Surrogate-model predictions

Within surrogate r2SCAN+rVV10, I41md TaAs(101) on Fm-3m TaN(100) is found to have a W_sep of 2.31 J m⁻². Within surrogate r2SCAN+rVV10, a film of Ca(111) on corundum-type Al2O3(11−20) (remark: this method failed a lab check: a work of adhesion's change between two substrates) is found to have a W_sep of 1.44 J m⁻². Within surrogate r2SCAN+rVV10, Ti5Te4(100) [I4/m] on a SrMoO4(112) [I41/a] substrate (remark: this method failed a lab check: work of separation) is found to have a W_sep of 0.38 J m⁻². Within surrogate r2SCAN+rVV10, VNi3(112) [I4/mmm] on a TiAl(101) [P4/mmm] substrate is found to have a W_sep of 4.57 J m⁻². Within surrogate r2SCAN+rVV10, Pm-3m TbMg(100) on Pnma CaH2(011) (remark: this method failed a lab check: work of separation) is found to have a W_sep of 1.62 J m⁻². LaRh2(111) [Fd-3m] on a Cu2ZnGeS4(103) [I-42m] substrate was studied in surrogate r2SCAN+rVV10 (remark: this method failed a lab check: work of separation), where its W_sep equals 2.29 J m⁻². Within surrogate r2SCAN+rVV10, PdGa(100) [P213] on a Ni2B(101) [I4/mcm] substrate is found to have a W_sep of 3.16 J m⁻². Within surrogate r2SCAN+rVV10, Nb5Te4(110) [I4/m] on a Cr(100) [Im-3m] substrate is found to have a W_sep of 1.66 J m⁻². SrH2(001) [Pnma] on a Ca2SnO4(010) [Pbam] substrate was studied in surrogate r2SCAN+rVV10, where its W_sep equals 1.33 J m⁻². Within surrogate r2SCAN+rVV10, P63/mmc Hf(0001) on Fm-3m AgBr(111) (remark: this method failed a lab check: work of separation) is found to have a W_sep of 2.17 J m⁻². Within surrogate r2SCAN+rVV10, BaO2(001) [I4/mmm] on a LaCuOS(101) [P4/nmm] substrate is found to have a W_sep of 0.79 J m⁻². Within surrogate r2SCAN+rVV10, ZnTe(110) [F-43m] on a Cu2HgGeS4(110) [I-42m] substrate is found to have a W_sep of 0.61 J m⁻². Within surrogate r2SCAN+rVV10, Fm-3m Co2MnSi(110) on Pm-3n Mo3Ge(110) is found to have a W_sep of 4.44 J m⁻². LuIr2(111) [Fd-3m] on a TaBO4(110) [I41/amd] substrate was studied in surrogate r2SCAN+rVV10 (remark: this method failed a lab check: work of separation), where its W_sep equals 2.74 J m⁻². WS2(0001) [P63/mmc] on a Hf2N2S(01-11) [P-3m1] substrate was studied in surrogate r2SCAN+rVV10, where its W_sep equals 0.35 J m⁻². Within surrogate r2SCAN+rVV10, Pt3Ge2(100) [Pnma] on a HfTe2(0001) [P-3m1] substrate is found to have a W_sep of 1.07 J m⁻². ZrSi(010) [Cmcm] on a NbGa3(001) [I4/mmm] substrate was studied in surrogate r2SCAN+rVV10, where its W_sep equals 3.99 J m⁻². TiW(111) [Fd-3m] [bcc (111)] on a LaCu2(10-10) [P6/mmm] substrate was studied in surrogate r2SCAN+rVV10, where its W_sep equals 4.18 J m⁻². FeP2(101) [Pnnm] on a ZnGeAs2(100) [I-42d] substrate was studied in surrogate r2SCAN+rVV10, where its W_sep equals 1.7 J m⁻². Within surrogate r2SCAN+rVV10, R-3c Ti2O3(0001) on Fm-3m ScS(100) is found to have a W_sep of 1.19 J m⁻². Au(110) [Fm-3m] on a NiCl2(0001) [R-3m] substrate was studied in surrogate r2SCAN+rVV10 (remark: this method failed a lab check: work of separation), where its W_sep equals 0.42 J m⁻². Ti4O5(001) [I4/m] on a TaRu(101) [P4/mmm] substrate was studied in surrogate r2SCAN+rVV10, where its W_sep equals 3.1 J m⁻². Within surrogate r2SCAN+rVV10, RuAl(110) on CaMoO4(112) (scheelite structure) (remark: this method failed a lab check: a work of adhesion's change between two substrates) is found to have a W_sep of 0.95 J m⁻². Within surrogate r2SCAN+rVV10, YMg(100) [Pm-3m] on a ZrIr3(100) [Pm-3m] substrate is found to have a W_sep of 4.77 J m⁻². TaAs2(10-1) [C2/m] on a Rh(110) [Fm-3m] substrate was studied in surrogate r2SCAN+rVV10, where its W_sep equals 3.43 J m⁻². BP(110) [F-43m] on an AlPO4(10-10) [P3121] substrate was studied in surrogate r2SCAN+rVV10, where its W_sep equals 0.84 J m⁻². YGa2(11-20) [P6/mmm] on an YNi2(110) [Fd-3m] substrate was studied in surrogate r2SCAN+rVV10, where its W_sep equals 3.03 J m⁻². Ru7B3(0001) [P63mc] on a TlCl(100) [Pm-3m] substrate was studied in surrogate r2SCAN+rVV10 (remark: this method failed a lab check: work of separation), where its W_sep equals 1.17 J m⁻². Within surrogate r2SCAN+rVV10, a film of CuPd(110) on ZrC(110) (remark: this method has passed no lab check, and failed one on pairs that react) is found to have a W_sep of 3.93 J m⁻². ScAl3(111) [Pm-3m] on a MgV2O6(001) [C2/m] substrate was studied in surrogate r2SCAN+rVV10 (remark: this method failed a lab check: work of separation), where its W_sep equals 1.36 J m⁻². Within surrogate r2SCAN+rVV10, NiSb(10-10) [P63/mmc] on a VIr3(110) [Pm-3m] substrate is found to have a W_sep of 2.85 J m⁻². K(111) [Im-3m] on a Sm(0001) [P63/mmc] substrate was studied in surrogate r2SCAN+rVV10, where its W_sep equals 0.6 J m⁻².